Rough figures, taken from calculations and perturbed at random.

For the p-type SBH of zinc sulfide (001) covered by tungsten mononitride (remark: this method failed its lab check), approximate r²SCAN with HSE06 band edges yields about 2.15 eV.
Estimated impurity segregation energy (interface minus bulk Al0.5Ga0.5As) for S in place of As at the interface of Al0.5Ga0.5As on GaAs(001) (0.78×10¹⁴ per cm²) (approximate r2SCAN): -0.01 eV.
We report the approximate r²SCAN+rVV10 with HSE06 band edges valence band offset (Mo0.75W0.25S2 relative to ZrNI) for ZrNI on Mo0.75W0.25S2 (remark: this method failed a lab check: barrier for holes) as about -0.88 eV.
The approximate r2SCAN number for the metastable double acceptor level (−/2−) above Ev of the Y_Zr–Sc_Hf center in ordered Hf0.5Zr0.5O2 (Pc, an ordered alloy) is about 0.30 eV.
Within approximate HSE06+SOC, the valence band offset (In0.5625Ga0.4375P relative to In0.375Al0.625P) for a Ga0.4375In0.5625P/Al0.625In0.375P heterostructure (substrate: GaAs(001)) comes to about 0.37 eV.
Result for the V_O–Al_Sn center in tetragonal rutile SnO2, approximate HSE06 level, double donor level (2+/+) below Ec: 3.00 eV.
In this work, the migration barrier in all three dimensions for interstitial Li diffusion in tetragonal SrTiO3 (+1 charge state) at the approximate HSE06 level is 0.99 eV.
The table lists the approximate HSE06 energy barrier for migration within the (0 0 1) plane for Sb migration by the interstitial mechanism in BN (P63/mmc, hexagonal, charge +1, unpaired electrons: 2) as 0.06 eV.
Note on the La_Zr–C_O center in monoclinic ZrO2 (remark: the host may rearrange around C_O(+4)): complex binding energy (C_O (q = +4) + La_Zr (q = -1) → (C_O–La_Zr) (q = +3), positive = bound) with approximate r2SCAN is about 0.8 eV.
In this work, the work of separation (WoS) for an aluminum(111)/lanthanum oxybromide (001) stack (remark: this method failed a lab check: a work of adhesion's change between two substrates) at the approximate r²SCAN+rVV10 level is about 0.01 J/m².
Method: approximate HSE06; property: complex binding energy (neutral pair from neutral constituents, positive = bound); structure: F on O's site next to Ti on Ga's site in β-Ga2O3 (C2/m); value: about -0.2 eV.
Based on approximate r2SCAN, the migration barrier in all three dimensions for O-vacancy-assisted migration of O-site Cl in anatase TiO2 (+3 charge state) (remark: The r2SCAN search in 96 sites also met a path whose top is at only about 1.5 eV) is estimated at 1.80 eV.
The transition level (0/2−) above Ev obtained with approximate PBE0 for N on O's site next to N on O's site in HfSiO4 (I41/amd) is about 3.71 eV.
Turning to neodymium oxyselenide (0001) with a rubidium sulfide (111) overlayer (remark: 4f levels left out), the approximate r²SCAN+rVV10 with HSE06 band edges valence band offset (Rb2S relative to Nd2O2Se) amounts to about 0.53 eV.
In the case of Mg migration by the vacancy mechanism in ZnO (P63mc, wurtzite, on Zn's site, paired with a vacancy of Zn, charge -2), the energy barrier for migration within the (0 0 1) plane from approximate r2SCAN is about 0.83 eV.
The complex binding energy (B_C (q = 0) + N_C (q = +1) → (B_C–N_C) (q = +1), positive = bound) that approximate HSE06 assigns to B on C's site next to N on C's site in 4H-SiC (P63mc) is about 0.3 eV.
The value we adopt for the approximate HSE06 complex binding energy (Mg_Ga (q = -1) + O_P (q = +1) → (Mg_Ga–O_P) (q = 0), positive = bound) of the O_P–Mg_Ga center in GaP is 1.5 eV.
According to approximate r²SCAN+rVV10 with HSE06 band edges, the conduction band offset (GaGeTe relative to PtSeS) for GaGeTe on PtSeS equals 0.8 eV.
